Estimated by a model fitted to DFT

ML-estimated r2SCAN+rVV10 predicts that a MAX-phase Ti2AlN(0001)/B2 TiTc(111) stack has a W_sep of 4.82 J m⁻².

ML-estimated r2SCAN+rVV10 predicts that rhodium(001)/ε-TaN-structured tantalum nitride (10−11) (remark: this method has passed no lab check, and failed one on pairs that react) has a W_sep of 4.21 J m⁻².

ML-estimated r2SCAN+rVV10 predicts that a hexagonal zinc(0001)/trigonal strontium metaantimonate (10-11) stack (remark: this method failed a lab check: work of separation) has a W_sep of 0.9 J m⁻².

ML-estimated r2SCAN+rVV10 predicts that Pt(001) on Hf-ended HfB2(0001) (aluminium diboride structure) (remark: this method has passed no lab check, and failed one on pairs that react) has a W_sep of 6.98 J m⁻².